{"compound": "AgSrF4", "space_group": "I4_1/a", "method": "ML-r²SCAN", "electron effective mass [m_e]": 24.8}